Learned estimates of DFT results (not simulated directly).

[ML-r2SCAN meta-GGA] Al2GaCu2Ge (P-3m1): reflectivity at 633 nm = 71.7 %
[ML-r2SCAN meta-GGA] Fe₁₃Co₁₃Ge₆ (C222, #21): log-log slope of magnetic moment versus volume = 0.57
[ML-r2SCAN meta-GGA] Ba₂IF₃ (Cmcm, #63): non-SOC r2SCAN band gap = 5.12 eV
[ML-r2SCAN meta-GGA] MnAl₈Fe₂Rh₂ (Immm, #71): lowest Drude plasma frequency = 1.52 eV
[ML-r2SCAN meta-GGA] Mn4Co5Ga (P3): Poisson coefficient = 0.266
[ML-r2SCAN meta-GGA] NaHf₃Mg₁₂Ti₂N₁₅ (P-1, #2): density = 5.17 g cm⁻³
[ML-r2SCAN meta-GGA] Mg₃Sc₃Ag₄Sn₆Pt₈ (P4/mmm, #123): imaginary part of the interband dielectric function at 1 eV = 30.8
[ML-r2SCAN meta-GGA] Zn₂₁Re₃Sn₇Ir₂₉ (P6/m, #175): DOS at the Fermi level = 0.333 per eV per atom